Estimates for ideal, clean interfaces

1. Pnma Pt2Ge3(001) on Pnma IrGe(001): ML-predicted r2SCAN+rVV10 work of interfacial separation 3.24 J/m2
2. cubic SrN$_{2}$O$_{6}$(100) on top of cubic calcium oxide (100): ML-predicted r2SCAN+rVV10 work of interfacial separation 0.4 J/m2
3. β-NaN$_{3}$(11$\bar{2}$0) on top of cubic boron nitride (110): ML-predicted r2SCAN+rVV10 work of interfacial separation 0.6 J/m2
4. P63/mmc AuSn(0001) on Cmcm HfSi2(010): ML-predicted r2SCAN+rVV10 work of interfacial separation 2.99 J/m2
5. rocksaline MgMoN$_{2}$(10$\bar{1}$2) on top of tin selenide (111) [Cmcm]: ML-predicted r2SCAN+rVV10 work of interfacial separation 1.13 J/m2
6. Pnma LaInO3(100) on Fd-3m Mg2GeO4(110): ML-predicted r2SCAN+rVV10 work of interfacial separation 3.01 J/m2
7. orthorhombic indium phosphate (010) on top of cubic calcium oxide (100): ML-predicted r2SCAN+rVV10 work of interfacial separation 0.72 J/m2
8. Im-3m Mo(110) on R-3m NaInS2(10-11): ML-predicted r2SCAN+rVV10 (remark: this method failed a lab check: work of separation) work of interfacial separation 2.13 J/m2